Calculated results with some random noise added

crystal & symmetry & case & functional & result \\
\hline
monoclinic HfO$_2$ & P2$_1$/c, No. 14 & tin at the hafnium position paired with an oxygen self-interstitial & approximate HSE06 hybrid DFT & E$_b$ (Sn$_{Hf}^{0}$ + O$_{i}^{+1}$ ⇌ (Sn$_{Hf}$-O$_{i}$)$^{+1}$, energy released on pairing) 0.2 eV \\
4H-SiC & - & nitrogen at the carbon position paired with the oxygen interstitial & approximate HSE06 hybrid DFT & E$_b$ (N$_{C}^{+1}$ + O$_{i}^{-2}$ ⇌ (N$_{C}$-O$_{i}$)$^{-1}$, energy released on pairing) 1.24 eV \\